Rough figures, taken from calculations and perturbed at random

* β-Si3N4, mobile interstitial O carrying total charge 0: approximate r2SCAN migration barrier (along [0 0 1]) 1.27 eV
* α-Al2O3, nearest-neighbor pair of Zr on the Al site and a Cl_O substitution: approximate HSE06 (remark: Cl_O–Zr_Al(-1) has rearranged away from the named sites; the host may rearrange around Cl_O–Zr_Al(-1); Cl_O–Zr_Al(-2) has rearranged away from the named sites; the host may rearrange around Cl_O–Zr_Al(-2)) thermodynamic -1/-2 level above the valence band 8.08 eV
* HfSiO4 [I41/amd], Y occupying one Hf site in the first coordination shell of one Y atom in place of a host Hf atom: approximate HSE06 ε(-1/-2) − E_V 0.91 eV
* orthorhombic Si2N2O, Si vacancy: approximate HSE06 (remark: a lower state of v_Si(+1) may be missing; v_Si can rearrange into a lower defect) distance of the +1/0 level below the conduction band 5.3 eV
* silicon, substitutional Au on the Si site directly beside Na at an interstitial site: approximate HSE06 ε(+1/0) referenced to the valence band edge 0.44 eV
* TiO2 [I41/amd], interstitial Fe in charge state +3, anatase, unpaired electrons: 5: approximate r2SCAN migration energy (in all three dimensions) 0.23 eV
* monoclinic ZrO2, Sc substituting for Zr paired with Ta substituting for Zr: approximate HSE06 +2/+1 charge-state transition energy above the VBM 0.89 eV
* ZrSiO4, +3 state of La_i, zircon-type: approximate r2SCAN (remark: In r2SCAN a form with the displaced host atom further from the guest, or the host further rearranged, lies up to 0.2 eV below the lowest compact form) hopping barrier for long-range diffusion (along [0 0 1]) 2.12 eV
* wurtzite AlN [P63mc], nearest-neighbor pair of a V_N vacancy and Mg substituting for Al: approximate HSE06 binding energy for Mg_Al(-1) + v_N(+2) → Mg_Al–v_N(+1) 1.83 eV
* GaN [P63mc], Ru interstitial, q = +2, wurtzite: approximate r2SCAN (remark: At the highest saddle the closed shell isn't the lowest electronic state; If the spin changes on the way, to 2 unpaired electrons, the barrier in r2SCAN could be as low as 2.25 eV; If the spin changes on the way, to 2 unpaired electrons, the barrier in HSE06 could be as low as 2.46 eV) energy barrier for diffusion (excluding formation) (within the (0 0 1) plane) 2.68 eV
* h-BN [P63/mmc], Be substituting for B next to one Be atom in place of a host B atom: approximate HSE06 transition level above valence band (0/-1) 0.8 eV
* ZnSe, Al on interstitial sites in charge state +1, zinc-blende: approximate r2SCAN energy barrier for diffusion (excluding formation) (in all three dimensions) 1.41 eV
* alpha-quartz SiO2 [P3221], As_Si-S_O complex: approximate HSE06 binding energy (attraction positive) for As_Si(+1) + S_O(0) → As_Si–S_O(+1) 1.36 eV
* crystalline InGaZnO4, with Ga and Zn ordered in rows, F_O-Sn_Ga complex: approximate HSE06 E_B (neutral) -0.04 eV
* CuAu-I ordered InGaAs2 [P-4m2], Si on In's site next to a vacancy of In, an ordered alloy: approximate HSE06 (remark: v_In can rearrange into a lower defect) binding energy (attraction positive) for Si_In(+1) + v_In(-2) + e⁻ → Si_In–v_In(-2) 0.65 eV
* 4H-SiC, Cl atom occupying a C lattice site neighboring a vanadium atom occupying a Si lattice site: approximate HSE06 hybrid DFT (0/-) level relative to the valence band maximum 3.51 eV
* zinc-blende InP [F-43m], Cd-on-In substitution in the first coordination shell of a single Sn atom replacing In: approximate HSE06 pair binding energy for a Fermi level at the conduction band's bottom 0.07 eV
* Ga2O3, interstitial Co atoms in charge state +1, β-phase, unpaired electrons: 2: approximate r2SCAN diffusion barrier (along [0 1 0]) 0.4 eV
* A-type La2O3, one Si atom in place of a host La atom as a nearest neighbour of a single O vacancy: approximate HSE06 distance of the +2/+1 level below the conduction band 1.23 eV
* tungstenite (WS2) [P63/mmc], interstitial H and Re on the W sublattice side by side: approximate HSE06 (remark: the donor level of Re_W is probably too deep) binding energy evaluated at the valence band's top -0.38 eV
* 2H-WSe2, N_Se substitutional defect and a single Re atom replacing W on neighbouring sites: approximate HSE06 (remark: the donor level of Re_W is probably too deep) binding energy of the neutral pair 0.96 eV
* polar orthorhombic HfO2 [Pca21], H interstitial beside a Hf vacancy: approximate HSE06 thermodynamic -1/-3 level above the valence band 1.64 eV
* cubic Sc2O3 [Ia-3], nearest-neighbor pair of the scandium vacancy and magnesium replacing a scandium atom: approximate HSE06 (remark: Mg_Sc–v_Sc(+2) can rearrange into a lower defect; the host may rearrange around Mg_Sc–v_Sc(+2); the host may rearrange around Mg_Sc(+1); the host may rearrange around v_Sc(+2); a lower state of v_Sc(+2) may be missing) binding energy (positive if they attract) (Fermi level at the host's own trapped hole's level) 0.44 eV
* tetragonal SrTiO3, nearest-neighbor pair of a vacancy on the O site and Fe substituting for Ti: approximate HSE06 (remark: sensitive to the host's soft mode; the perfect host can distort, which the reference lacks) charge-conserving binding energy for Fe_Ti(+1) + v_O(+2) + h⁺ → Fe_Ti–v_O(+4) 0.14 eV
* ZnTe [F-43m], Cl at a site normally held by Te with the Te vacancy as its nearest neighbour: approximate HSE06 (remark: Cl_Te–v_Te(0) can rearrange into a lower defect; the host may rearrange around Cl_Te–v_Te(0); v_Te can rearrange into a lower defect) binding energy with pair and constituents neutral 0.93 eV
* tetragonal GeO2, As on Ge's site next to Si on Ge's site: approximate HSE06 binding energy (positive if they attract) (between neutral defects) -0.01 eV
* fluorite CaF2, V_Ca defect and a single O atom replacing F on neighbouring sites: approximate HSE06 (remark: the host may rearrange around O_F–v_Ca(-1); O_F–v_Ca can rearrange into a lower defect; the host may rearrange around v_Ca(0)) neutral complex dissociation energy 0.94 eV
* germanium, Ga on Ge's site next to Sn on Ge's site: approximate HSE06 binding energy (positive if they attract) (Fermi level at the conduction band's bottom) 0.09 eV
* HfZrO4 [Pc], vacancy on the O sublattice adjacent to a vacant Zr site, an ordered alloy: approximate HSE06 (remark: the host may rearrange around v_O–v_Zr(+1); the host may rearrange around v_Zr(-1); v_Zr can rearrange into a lower defect) binding energy (positive if they attract) (v_O(+2) + v_Zr(-1) → v_O–v_Zr(+1)) 1.56 eV
* AlAs, Sb_int^-1, zinc-blende: approximate r2SCAN (remark: In r2SCAN a form with the displaced host atom further from the guest, or the host further rearranged, lies up to 0.6 eV below the lowest compact form) migration barrier (in all three dimensions) 0.72 eV
* Al, vacancy-assisted Cu on Al sites (with V_Al), fcc: approximate r2SCAN migration barrier (in all three dimensions) 0.8 eV
* cubic GaAs, As at a Ga site next to an In atom occupying a Ga site: approximate HSE06 E_B (neutral) -0.03 eV